Rough figures, taken from calculations and perturbed at random

According to approximate HSE06 hybrid DFT, Sc on Hf's site next to Y on Hf's site in HfZrO4 in Pc (an ordered alloy) (remark: the host may rearrange around Sc_Hf–Y_Hf(+1)) has a (+1/0) donor level above the valence band of 0.68 eV.
At the approximate HSE06 hybrid DFT level, Mg on the Al site next to an O vacancy (Mg_Al–V_O) in alpha-aluminum oxide in R-3c shows a (0/-1) acceptor level above the valence band of 5.04 eV.
At the approximate HSE06 hybrid DFT level, an O vacancy (V_O) in wurtzite beryllia in P63mc shows a (+1/0) donor level above the valence band of 4.51 eV.
According to approximate HSE06 hybrid DFT, Mg on the Ti site next to an interstitial H atom (Mg_Ti–H_i) in anatase titania (remark: the host may rearrange around Mg_Ti–H_i(+1)) has a (+1/-1) transition level above the valence band of 0.92 eV.
At the approximate HSE06 hybrid DFT level, interstitial H in zinc-blende GaAs in F-43m shows a (+1/-1) transition level above the valence band of 0.89 eV.
According to approximate HSE06 hybrid DFT, N on the O site next to an O vacancy (N_O–V_O) in rhombohedral perovskite LAO (remark: N_O–v_O(+5) may not be converged) has a (+5/+3) transition level above the valence band of 0.88 eV.
At the approximate HSE06 hybrid DFT level, P on the Si site (P_Si) in beta-silicon nitride shows a (+1/-1) transition level above the valence band of 4.35 eV.
At the approximate HSE06 hybrid DFT level, Cu on the Zn site next to F on the O site (Cu_Zn–F_O) in wurtzite zinc(II) oxide in P63mc shows a (+1/0) donor level above the valence band of 2.21 eV.
According to approximate HSE06 hybrid DFT, Al on the Si site next to a Si vacancy (Al_Si–V_Si) in 4H-silicon carbide (remark: Al_Si–v_Si can rearrange into a lower defect) has a (-2/-3) triple acceptor level above the valence band of 2.6 eV.
According to approximate HSE06 hybrid DFT, interstitial F next to interstitial F in α-quartz SiO2 in P3221 (remark: the host may rearrange around F_i–F_i(0)) has a (0/-2) transition level above the valence band of 3.33 eV.
At the approximate HSE06 hybrid DFT level, Nb on the Mo site next to a Mo vacancy (Nb_Mo–V_Mo) in 2H-molybdenum disulphide in P63/mmc shows a (0/-1) acceptor level above the valence band of 0.18 eV.
At the approximate HSE06 hybrid DFT level, Hf on the Y site next to Zr on the Y site (Hf_Y–Zr_Y) in cubic yttria shows a (+2/+1) double donor level above the valence band of 4.7 eV.